Learned estimates of DFT results for materials that may not exist.

[ML-r2SCAN meta-GGA] KHg3BrF [P4/nmm]: energy of formation = -1.06 eV/atom
[ML-r2SCAN meta-GGA] Na2Al2Se3S [C2]: mean electron mass = 0.276 m_e